Surrogate-model predictions

CuInSe2(110) with a Pt(110) overlayer by estimated r2SCAN+rVV10 (remark: this method failed a lab check: work of separation) => work of separation per unit area 2.4 J m-2
RbSmS2(10-11) with a ScSi(010) overlayer by estimated r2SCAN+rVV10 (remark: this method failed a lab check: work of separation) => work of separation per unit area 0.9 J m-2
Pnma Ni2Si(001) on R-3m Bi2Te2S(0001) by estimated r2SCAN+rVV10 (remark: this method failed a lab check: work of separation) => work of separation per unit area 1 J m-2
In(101)/Ta3N5(110) by estimated r2SCAN+rVV10 (remark: this method failed its lab check) => interface separation energy 0.9 J m-2